Approximate values: calculated results with some random noise added.

The approximate r2SCAN (VASP, unrelaxed) segregation energy relative to the bulk for the P dopant occupying void site 3, surrounded by 1 Ti and 4 Si atoms, in the film of amorphous-Ti<sub>0.50</sub>Si<sub>0.50</sub>-on-Si contact sample 6 is 2.05 eV.
We report the approximate r2SCAN (VASP, relaxed) segregation energy relative to the bulk for Al for Si in plane 5 (site 1, with 2 Ge and 2 Si as neighbours) at a contact of amorphous Ti0.33(Si,Ge)0.67 on Si0.5Ge0.5, sample 3 as 0.1 eV.
Approximate r2SCAN (VASP, relaxed) puts the segregation energy relative to the bulk for B for Si in plane 1 (site 3, with 3 Co and 2 Si as neighbours) at a contact of amorphous Co0.50Si0.50 on Si, sample 4 at about 0.21 eV.
For reference, the approximate r2SCAN (VASP, unrelaxed) segregation energy relative to the bulk for Se for Ge in the film (site 1, with 5 Ti and 1 Ge as neighbours) at a contact of amorphous Ti0.50(Si,Ge)0.50 on Si0.5Ge0.5, wide sample 3 is about -3.08 eV.
Question: For Si-site Sn at the junction of amorphous Ti<sub>0.50</sub>Si<sub>0.50</sub> with Si (sample no. 23, layer 2, site no. 4, local environment: 2 Ti, 3 Si), what is the segregation energy relative to the bulk in approximate r2SCAN (VASP, relaxed)? Answer: about -1.0 eV.
The approximate r2SCAN (VASP, relaxed) data give the segregation energy relative to the bulk for a-Ti<sub>0.33</sub>(Si,Ge)0.67/Si<sub>0.5</sub>Ge<sub>0.5</sub> contact sample 2 with B incorporated on Ge site 3 (layer 1, neighbouring atoms: 1 Ti, 2 Ge, 1 Si) as 0.47 eV.
[approximate r2SCAN (VASP, unrelaxed, k points: 3, spin orbit: False)] The segregation energy relative to the bulk for the Sb-for-Si substitution in layer 1 of wide a-Ti<sub>0.50</sub>Si<sub>0.50</sub>/Si interface sample 9 (site 2, NN: 1 Ti + 4 Si) is about -0.8 eV.
At the approximate r2SCAN (VASP, relaxed) level, the segregation energy relative to the bulk for boron incorporated in the film on the silicon site surrounded by 7 titanium and 2 silicon atoms (site 11) in sample 8 of silicon contacted with amorphous Ti<sub>0.50</sub>Si<sub>0.50</sub> is -0.54 eV.
The approximate HSE06+SOC data give the segregation energy relative to the bulk for Si-site As at the junction of amorphous Ti<sub>0.50</sub>Si<sub>0.50</sub> with Si (sample no. 7, layer 2, site no. 2, local environment: 1 Ti, 4 Si) as about -1.2 eV.
Next is substitutional P on Si site 1 (3 Ge and 1 Si neighbors) in layer 2 of the a-Ti<sub>0.50</sub>(Si,Ge)0.50/Si<sub>0.5</sub>Ge<sub>0.5</sub> interface (sample 4), where approximate r2SCAN (VASP, relaxed, force limit: 0.01) puts the segregation energy relative to the bulk at -0.6 eV.
The approximate HSE06+SOC segregation energy relative to the bulk for the As dopant occupying void site 3, surrounded by 2 Ti and 6 Si atoms, in the film of amorphous-Ti<sub>0.50</sub>Si<sub>0.50</sub>-on-Si contact sample 6 is 0.3 eV.
The table lists the approximate r2SCAN (VASP, relaxed) segregation energy relative to the bulk for B_Si at the a-Ti<sub>0.50</sub>Si<sub>0.50</sub>/Si contact (plane 3, site 2, 4 Si neighbours, sample 26) as about -0.81 eV.
Our approximate HSE06+SOC estimate of the segregation energy relative to the bulk for sample 3 of the contact of amorphous Ni<sub>0.50</sub>(Si,Ge)0.50 on Si<sub>0.5</sub>Ge<sub>0.5</sub> with Ge replaced by P at plane 3, site 2 (3 Ge and 1 Si neighbours) is about -0.92 eV.
For Sb_Si at the a-Y<sub>0.33</sub>Si<sub>0.67</sub>/Si contact (plane 2, site 1, 4 Si neighbours, sample 2), we find the approximate HSE06+SOC segregation energy relative to the bulk to be about -0.6 eV.
Q: What is the approximate r2SCAN (VASP, relaxed, force limit: 0.01) segregation energy relative to the bulk for selenium incorporated in the film on the silicon site surrounded by 8 titanium and 1 silicon atoms (site 8) in sample 7 of silicon contacted with amorphous Ti<sub>0.50</sub>Si<sub>0.50</sub>? A: -1.7 eV.
Result for Sn for Si in the film (site 11, with 8 Ti and 1 Si as neighbours) at a contact of amorphous Ti0.50Si0.50 on Si, sample 19, approximate r2SCAN (VASP, relaxed, spin orbit: False) level, segregation energy relative to the bulk: 0.45 eV.
We consider Ga for Si in plane 2 (site 1, with 4 Si as neighbours) at a contact of amorphous Ti0.50(Si,Ge)0.50 on Si0.5Ge0.5, sample 3, for which the approximate r2SCAN (VASP, relaxed) segregation energy relative to the bulk is -0.3 eV.
